Machine-learning estimates, not calculations

| Crystal | Space group | System | Functional | Remark | Result |
|---|---|---|---|---|---|
| 4H-SiC | - | P_C substitution next to a vacant C site | estimated HSE06 | shallow levels aren't counted | E(+1/0) − E_VBM 2.06 eV |
| wurtzite GaN | - | nearest-neighbor pair of strontium substituting for gallium and germanium at a gallium site | ML-predicted HSE06 | - | Fermi-level-dependent binding energy at the valence band's top 0.03 eV |
| bulk 2H-MoS2 | - | La substituting for Mo next to Mn substituting for Mo | estimated HSE06 | - | binding energy, neutral complex from neutral partners 0.84 eV |
| SiO2 | - | 0 state of Te_O + V_O complex, α-quartz | ML-estimated r2SCAN | - | rate-limiting migration barrier 4.43 eV |
| monoclinic HfO2 | P21/c | Cd on Hf's site next to S on O's site | surrogate HSE06 | shallow levels aren't counted | +4/+2 thermodynamic level below the CBM 4.33 eV |
| silicon | - | complex formed by Zn at a substitutional site and vanadium at an interstitial site | ML-estimated hybrid DFT (HSE06) | - | E_bind (isolated defects minus complex) for neutral defects 2.62 eV |
| beta-Si3N4 | P63/m | Mg on Si's site next to Sn on Si's site | ML-HSE06 | - | complex binding energy for total charge +1 0.39 eV |
| Si2N2O | Cmc21 | Cd migration by the interstitial mechanism, orthorhombic, charge 0 | ML-HSE06 | - | migration enthalpy 0.56 eV |
| h-BN | P63/mmc | nearest-neighbor pair of a Na interstitial and Al at a B site | ML-estimated HSE06 | - | energy gain upon Al_B(0) + Na_i(+1) → Al_B–Na_i(+1) 0.52 eV |
| MgO | - | interstitial Co atoms carrying total charge +3, rock-salt | ML-r2SCAN | - | migration barrier 0.84 eV |
| β-Ga2O3 | - | Si on O's site next to Te on O's site | ML-estimated HSE06 | - | binding energy of the -2 complex 0.52 eV |
| alpha-Al2O3 | - | C-on-Al substitution as a nearest neighbour of a single Sn atom replacing Al | ML-HSE06 | shallow levels aren't counted | ε(-3/-4) above the valence band maximum 6.58 eV |
| baddeleyite (ZrO2) | - | Ga_Zr substitutional defect adjacent to Cu at an interstitial site | ML-estimated HSE06 | shallow levels aren't counted | transition level above valence band (-2/-3) 5.19 eV |
| zinc-blende AlAs | F-43m | N_As-Te_As pair | ML-estimated HSE06 | shallow levels aren't counted | transition level above valence band (+1/-1) 2.09 eV |
| wurtzite AlN | - | nearest-neighbour pair of C substituting for N and Fe substituting for Al | ML-predicted HSE06 | - | fixed-charge binding energy for C_N(+1) + Fe_Al(0) → C_N–Fe_Al(+1) 0.87 eV |
| bixbyite In2O3 | Ia-3 | La atom occupying an In site next to a S atom occupying an O site | ML-predicted HSE06 | - | energy gain upon La_In(0) + S_O(0) → La_In–S_O(0) -0.12 eV |
| tetragonal SnO | - | nearest-neighbor pair of interstitial C and substitutional K on the Sn sublattice | surrogate HSE06 | - | binding energy when E_F lies at the conduction band's bottom 0.61 eV |
| SiGe, ordered as zinc blende (the real alloy is random) | - | single H interstitial immediately neighbouring one Sn atom in place of a host Si atom | ML-predicted HSE06 | shallow levels aren't counted | transition level above valence band (+1/-1) 0.48 eV |